Estimates, from a fitted model

For each compound: ML-estimated energy gap [eV]; ML-estimated volume per atom [Å³]; ML-estimated enthalpy of formation [eV/atom]; ML-estimated thermal conductivity k [W/m·K]; ML-estimated Debye characteristic temperature [K]
As2 Cd4 K3 [Pa-3, #205] | 0.47 29.3 -0.39 1.03 186
GePt6O8 | 1.27 11.91 -0.67 7.8 314
Al1 I3 Tl1 | 3.04 40.0 -0.77 0.420 101
As8S7.4Se0.7 | 2.18 25.0 -0.17 1.27 178
N9 Rb4 S9 [P-1, #2] | 2.66 22.0 -0.08 1.34 180
Y0.4CuIn0.6Te2 | 0.92 28.5 -0.60 1.30 190
Si0.97C0.03O2 | 8.64 12.91 -3.1 4.78 580
As1 F1 Fe1 H4 N1 O4 | 3.01 10.02 -1.1 1.33 356
Co1 In1 O3 | 1.48 10.30 -1.6 8.6 467
Ce2NiIrO6 [P21/c] | 0.58 12.09 -2.5 3.34 354
Al3Ga3MoWO15 | 3.57 11.45 -2.5 3.46 551
Hg1 O4 Pr2 | 2.98 16.51 -2.8 2.17 266
V1.9La0.1O5 | 2.16 13.25 -2.4 2.68 414
YbYO3 | 4.48 13.86 -3.9 4.39 439
As1 Na3 S11 Ta2 | 2.17 22.9 -0.9 1.09 219
Rb2Ge(IO3)6 | 3.89 16.21 -0.73 0.91 222
Cl2 H6 Mn1 N2 | 4.72 11.88 -0.73 1.45 315
Bi1 O6 Rb1 Se2 | 3.60 17.14 -1.2 0.87 223
Sn0.1Ge0.9O | 2.49 15.88 -1.4 2.21 328
Cd4 Gd3 In2 Lu3 S16 | 2.39 24.0 -1.6 1.73 238
Al1 H1 O12 P4 | 8.07 12.31 -2.5 2.46 481
Ca0.85GaGeHSr0.15 | 0.86 18.20 -0.44 3.38 352
P2Pt0.97Pd0.03O7 | 2.43 12.24 -1.8 9.1 400
Cd2 Mg1 Se5 Zn2 [I-4m2, #119] | 2.46 25.3 -0.9 2.55 220
CCo0.1Mn0.9O3 | 4.49 10.36 -1.8 4.06 517
Zn0.99Ca0.01O | 3.29 12.12 -1.8 25.5 420
Ba2As1.3Bi0.7Se5 | 1.23 29.9 -1.2 0.467 191
Ag0.03Cu0.97Mg2GaS4 | 3.09 20.6 -1.2 2.85 347
K1 Te3 Y1 Zn1 | 1.75 32.9 -1.2 1.05 169
LiP2O2 | 2.63 15.02 -1.7 4.48 404
Sr2Ni0.49Zn0.51TeO6 | 3.82 12.55 -2.3 2.02 390
Na6 S4 Zn1 | 3.44 21.9 -1.3 2.39 335